Properties predicted by machine learning for materials that may not exist (not calculations)

| Compound | Functional | Remark | Unrelaxed W_sep [J/m2] |
|---|---|---|---|
| largely disordered Lu3Nb in contact with a-HfSiO4, with 4.5 O/nm² at the interface | ML-r2SCAN meta-GGA | a learned potential made the glass | 3.4 |